Surrogate-model predictions

According to ML-predicted HSE06, the complex formed by a substitutional nitrogen atom and a substitutional bismuth atom in diamond-cubic Ge has a complex binding energy (energy released on pairing) for neutral pair from neutral constituents of 1.69 eV.
At the ML-HSE06 level, the complex formed by a tungsten-for-zirconium substitution and a tantalum-for-zirconium substitution in monoclinic ZrO2 (P2_1/c) (remark: shallow levels aren't counted) shows a (0/-1) CTL above the VBM of 4.77 eV.
At the ML-predicted HSE06 level, a vacancy of B next to interstitial Mn in cubic BAs (F-43m) shows a complex binding energy (energy released on pairing) for neutral pair from neutral constituents of 2.65 eV.
At the ML-estimated HSE06 level, the complex formed by a sulfur-for-oxygen substitution and a gallium-for-aluminum substitution in rhombohedral AlLaO3 (R-3c) shows a complex binding energy (energy released on pairing) for neutral pair from neutral constituents of 0.17 eV.